Approximate values: calculated results with some random noise added.

Method: approximate r²SCAN+rVV10 with HSE06 band edges; property: Φ_Bp; structure: the ZrW2(110) [Fd-3m]/Ca2Nb2O7(110) [Fd-3m] interface (remark: this method failed a lab check: a barrier's change between two metals on one substrate); value: about 2.24 eV.
Within the approximate r²SCAN with HSE06 band edges approximation, the Φ_Bp for Al/BeTe(110) (remark: this method failed a lab check: a barrier's change between two contacts on one III–V crystal; this method failed a lab check: a barrier's change between two nitrides or other such compounds on Si or Ge) takes the value 1.75 eV.
Within the approximate r²SCAN with HSE06 band edges approximation, the Φ_Bp for PtSb/BAs(001) (remark: this method failed its lab check) takes the value 0.16 eV.
Within approximate r²SCAN with HSE06 band edges, the Φ_Bp for the amorphous HfSiO4–crystalline TiAlN2 interface, interfacial oxygen 2 nm⁻² (remark: a learned potential made the glass; doubtful) comes to 4.0 eV.
For Hf2Ga/Si(100) (remark: this method failed its lab check), approximate r²SCAN with HSE06 band edges gives the Φ_Bp as 1.2 eV.
The table lists the approximate r²SCAN with HSE06 band edges Φ_Bp for Pb/diamond(110) (remark: this method failed its lab check) as about 1.54 eV.
Approximate r²SCAN+rVV10 with HSE06 band edges Φ_Bp for the Hf(0001)/1L BiOI contact (remark: this method failed a lab check: a barrier's change between two contacts, against spectra): 3.4 eV.
The table lists the approximate r²SCAN+rVV10 with HSE06 band edges Φ_Bp for the PdTe2/1L PtSe2 contact (remark: this method failed a lab check: a barrier's change between two contacts, against spectra) as 0.93 eV.
The value we adopt for the approximate r²SCAN+rVV10 with HSE06 band edges Φ_Bp of the VH2(111) [Fm-3m]/Sr2Ge(001) [Pnma] interface (remark: this method failed a lab check: a barrier's change between two metals on one substrate) is 0.6 eV.
